Machine-learning estimates, not calculations

{"formula": "c-In2O3", "case": "Sn on In's site next to Y on In's site", "xc": "surrogate HSE06", "charge-conserving binding energy for Sn_In(+1) + Y_In(0) → Sn_In–Y_In(+1) [eV]": 0.02}